Surrogate-model predictions

{"compound": "monoclinic HfO2", "space_group": "P21/c", "system": "nearest-neighbor pair of interstitial nitrogen and barium replacing a hafnium atom", "method": "ML-HSE06", "binding energy (positive if they attract) (Ba_Hf(-2) + N_i(-1) → Ba_Hf–N_i(-3)) [eV]": 0.1}